According to ML-r2SCAN+rVV10, the (10-2) surface of TlGaI4 (space group P21/c) has a γ_surf of 0.14 J m-2.
According to ML-r2SCAN, Rh2Ga (space group No. 194) has a modulus of rigidity (G) of 79 GPa.
According to an ML model of a dielectric-dependent hybrid + spin-orbit coupling, a LaGaO3/AgTaO3 heterostructure grown on NaSbO3(001) (remark: this method failed a lab check) has a valence band offset of LaGaO3 with respect to AgTaO3 of -0.84 eV.
At the ML-r2SCAN level, the (010) surface plane of beta-CaB4O7 shows an ionization energy of 6.59 eV.